Estimated by a model fitted to DFT

Compound  Functional  Remark  Work of separation [J/m²]
Sc3InN(110) (Pm-3m)/Si3N4(10-10) (P31c) interface  surrogate r²SCAN+rVV10  this method failed a lab check: work of separation  2.9
KLaTe2(10-14) (R-3m)/ZnWO4(010) (P2/c) interface  surrogate r²SCAN+rVV10  -  0.9
LaNi2(110) (Fd-3m)/Cu(100) (Fm-3m) interface  surrogate r²SCAN+rVV10  -  3.2
Ru5Si3(100) (Pbam)/Au(111) (Fm-3m) interface  surrogate r²SCAN+rVV10  -  3
WN(10-12) (P-6m2)/ScSe(100) (Fm-3m) interface  surrogate r²SCAN+rVV10  -  2.5
Fm-3m Ag(111) on P63/mmc Na3P(10-10)  surrogate r²SCAN+rVV10  this method failed a lab check: work of separation  0.6
W(110) on RuB2(210) (ruthenium diboride structure)  surrogate r²SCAN+rVV10  this method has passed no lab check, and failed one on pairs that react  4.8
Pm-3m ZrRu(110) on P-62m Pd2Si(0001)  surrogate r²SCAN+rVV10  -  3.6